Estimates, from a fitted model

Columns: ML-estimated bandgap [electron volts]; ML-estimated shear modulus [GPa]; ML-estimated formation enthalpy [eV/atom]
BaMoF6 2.45 21.3 -3.27
Ca2Te3H4C3Br2 2.42 9.6 -0.54
Cs2Hg3Sn2O8 2.82 18.5 -1.31
Mg0.4Zn1.6SiO4 5.66 40.9 -2.60
ZnLiBS3 3.72 26.1 -0.97
CaCe2Se0.04S3.96 2.18 34.6 -2.44
Eu3Bi4O9 1.65 32.1 -2.17
LiMgBS3 3.88 19.3 -1.17